Estimates, from a fitted model

Columns: ML-estimated thermal conductivity [W/m·K]; ML-estimated energy of formation [eV/atom]; ML-estimated melting point [kelvins]; ML-estimated tensile modulus [GPa]
CdSbS3 0.86 -0.43 924 44.0
InO 21.2 -1.59 1596 77
CuCr1.34Sn0.66S4 1.36 -0.71 1302 92
Ga2Ge2O7 7.9 -2.07 1584 152
Li2HfSeO6 3.27 -2.23 1415 187
orthorhombic B4SnSe7 (Pmn2_1) 2.44 -0.28 1031 74
Pd0.53Pt0.47S 14.3 -0.41 1404 82
Ca1.004Mg0.982Fe0.011Mn0.003C2O5.7S0.3 4.55 -2.32 1189 103